Surrogate-model predictions (not calculations)

Cs2BeI4 (space group P4/mmm) by ML-r2SCAN and r2SCAN+rVV10 -> highest polar LO phonon frequency 438 cm-1
Hf3Mn3CoIr (space group I4/mmm) by ML-r²SCAN -> solar absorptance at zero transmittance 45.0 %
CaLaY2Te4 (space group P2/m) by ML-r2SCAN+rVV10 -> lowest plasmon energy 12.6 eV
Na3InMg2O6 (space group C2/m) by ML-r2SCAN shifted to the HSE06 gap -> Abbe no. 16.0
Ta2Cr3AgP2O19 (space group P-1) by ML-r2SCAN+U -> Weiss temperature θW 71 K
CaMgO(AsO4) (space group P2_12_12_1) by ML-r2SCAN+SOC -> Eg (r2SCAN+SOC) 2.67 eV
PuZr7O16 (space group P-1), at 300 K by ML-r²SCAN -> κph 5.7 W/m-K
SrYAgTe3 (space group Cmcm) by ML-HSE06+D3 -> density 6.38 g cm⁻³
K5ReO6 (space group C2/m) by ML-r²SCAN -> r2SCAN gap without SOC 2.72 eV
BaZn(BF4)F2 (space group P1) by ML-r2SCAN+rVV10 -> frequency of the highest longitudinal optical (LO) mode at the Γ point 1176 cm-1
Eu3Pd2Sn3 (space group Cmcm) by ML-r²SCAN -> ε″ (interband, 5 eV) 6.73
RaSiN2 (space group R-3m) by ML-r²SCAN -> e⁻ polaron eff. mass 0.55 m0
Li2PuSnBr10 (space group Cmmm) by ML-r2SCAN+rVV10 shifted to the HSE06 gap -> refractive index at 589 nm 2.15
Sn4SeS5 (space group C2/m) by ML-r2SCAN+rVV10 -> phonon free energy Fph(50 K) 28.1 meV atom⁻¹
Ca2Cu3AgSi4 (space group P-4m2) by ML-r²SCAN -> DOS at EF with SOC 0.340 per eV per atom
La4Nd4ZrTaN10 (space group P-1) by ML-r²SCAN -> square root of the mean-square Fermi velocity 6.56 ×10⁵ m/s
Na3TeO4(OH)2 (space group P2_1/m) by ML-r2SCAN shifted to the HSE06 gap -> α_direct at λ = 589 nm 0.0 per μm
PdRuO4 (space group I-4) by ML-r²SCAN -> saturation magnetisation μ_0M_s 0.002 T
strontium metavanadate (space group P-31m) by ML-r²SCAN -> vl 6.28 km s⁻¹
Sr2AuGe2 (space group C2/m) by ML-r2SCAN+rVV10 -> ε″ (interband, 1.25 eV) 11.2
Hf6CoAl2 (space group P-62m) by ML-r²SCAN -> C13 85 GPa
Sc2Co2Ga (space group Immm) by ML-r²SCAN -> spin polarization at EF -1 %
tetragonal MoSi2(001)/orthorhombic Ir2Si(001) interface by ML-r2SCAN+rVV10 -> work function difference (MoSi2 minus Ir2Si) -0.48 eV
Ge3Zr2Ni2 (space group C2/m) by ML-r²SCAN -> ε2 at 633 nm 21.1